Properties predicted by machine learning for known or invented materials (not calculations).

Q: What does ML-hybrid DFT (HSE06) give for rhombohedral CaMgO4 (space group R-3)?
A: The estimated E_gap is 5.60 eV.

Q: What does ML-hybrid DFT (HSE06) give for a vacant oxygen site (Vac_{O}) in rhombohedral Pr2Te2O (space group R-3m) (remark: further charges may be stable; 4f levels left out)?
A: The (+/0) donor level above the valence band is 1.34 eV.

Task: estimate the ML-DFT (r2SCAN) result for SrPbSe2 (space group Pmmn).
Answer: B0 46.5 GPa

Task: estimate the ML-DFT (r2SCAN) result for monoclinic Sm2GaN3 (space group Cc) (T = 300 K).
Answer: kL (no isotope scattering) 4.0 W/(m K)

Task: estimate the ML-DFT (r2SCAN) result for monoclinic SnSrOSe (space group Cc) (temperature: 300).
Answer: lattice contribution to the thermal conductivity at room temperature (directional average, single isotope per element, r2SCAN + BTE) 1.68 W/(m K)

Task: estimate the ML-HSE06 + SOC result for AlSb/In0.125Al0.875As0.125Sb0.875 on InAs(001) (remark: this method failed a lab check).
Answer: CBO (In0.125Al0.875As0.125Sb0.875 relative to AlSb) 0.00 eV

Q: What does ML-hybrid DFT (HSE06) give for monoclinic Bi3Tl3USe2S6 (space group C2/c)?
A: The estimated E_gap is 1.58 eV.

Task: estimate the ML-DFT (r2SCAN) result for SiO2-Al2O3-ZrO2 glass (molar ratio 61.3:22.7:16) (remark: a learned potential made the glass).
Answer: static dielectric constant ε0 6.60

Task: estimate the ML-DFT (r2SCAN) result for a neutral C vacancy in HfTiCAs (space group P63mc) (C-rich).
Answer: formation energy 2.61 eV

Q: What does ML-DFT (r2SCAN) give for Zn12Co2CuNi (space group Pmm2)?
A: The shear elastic modulus is 47.8 GPa.

Task: estimate the ML-hybrid DFT (HSE06) result for amorphous Si67Sr33 oxynitride with 8% N (remark: a learned potential made the glass).
Answer: estimated Eg including tail states 4.72 eV

Task: estimate the ML-DFT (r2SCAN) result for tetragonal yttrium phosphate (space group I4_1/a).
Answer: ΔEf -3.24 eV per atom

Q: What does ML-DFT (r2SCAN) give for RbSn2(PO4)3 (space group R-3) (remark: without LO-TO splitting)?
A: The ω_max(Γ) is 1220 cm⁻¹.

Task: estimate the ML-r²SCAN+rVV10 result for tetragonal LaBi2Sb2Pd4 (space group P4/mmm).
Answer: estimated E_gap 0.00 eV

Task: estimate the ML-r²SCAN+rVV10 result for Rh(111) on top of NaTaO3(001) (orthorhombic perovskite structure) (remark: this method failed a lab check).
Answer: interfacial cleavage energy 1.16 J/m2

Q: What does ML-r²SCAN+rVV10 with HSE06 band edges give for P63/mmc BN(0001) on P63/m Ca5P3O12F(11-20)?
A: The VBO (BN relative to Ca5P3O12F) is 0.77 eV.